Surrogate-model predictions

crystal & method & remark & result \\
\hline
YGe (010) with a PtGe (101) overlayer & ML-estimated r2SCAN+rVV10 & - & work of interfacial separation 2.5 J/m^2 \\
Pd (111) on top of Ti-terminated Ti$_{3}$AlC$_{2}$ (0001) & ML-estimated r2SCAN+rVV10 & this method has passed no lab check, and failed one on pairs that react & work of separation (WoS) 5.6 J/m^2 \\
Ge$_{2}$As$_{2}$Te$_{5}$ (0001) with a BeS (111)B overlayer & ML-estimated r2SCAN+rVV10 & - & work of interfacial separation 0.4 J/m^2 \\
PdGa (100) with a TiB$_{2}$ (10$\bar{1}$2) overlayer & ML-estimated r2SCAN+rVV10 & - & work of interfacial separation 2.9 J/m^2 \\